Estimates, from a fitted model

For each compound: ML-estimated band gap [electron volts]; ML-estimated Debye temperature [kelvins]; ML-estimated melting temperature [K]
In3N8 | 2.53 310 860
MnSbSe3 | 0.93 180 980
ordered CsS1.5Te0.5 | 2.40 130 800
Zr2In2Ge2O11 | 4.55 510 1900
Cs2AgBi0.2Sb0.8Br6 [Fm-3m] | 2.13 140 810
Sr3Te2Cu2Sc2O5 | 2.47 300 1800
Ba2ScTa0.9Cr0.1O6 | 3.29 480 2700
Rh2(SeO4)3 | 2.23 360 950
Si2H5SnCCl3 | 3.91 200 430
La2CrO4 | 1.75 390 2000
Li2Si0.8In2Se6Ge0.2 [Cc] | 2.50 210 1100
Cs10SbInAg3Cl21 | 2.63 130 730
HS2 [Pa-3] | 2.99 210 320
Sr2CeMn4As5 | 0.45 260 1600
LiCdAs | 0.60 300 1200
Ba2GaTaO6 | 4.32 440 2200
Mg2FeWS6 | 1.15 310 1300
Os0.6Ir0.4AsO | 1.57 350 1600
Ca2MgSe3 | 3.90 320 1900
Ce2TeSe3.24S2.76 | 1.36 220 1300
Cs2SnI3Cl3 | 1.96 110 710
Nd1.8Ga0.2Te3 | 0.87 200 1700
ZnW0.11Mo0.89O4 [P2/c] | 3.14 370 1300
Mn0.6Zn0.4Ga2Se4 | 2.45 240 1300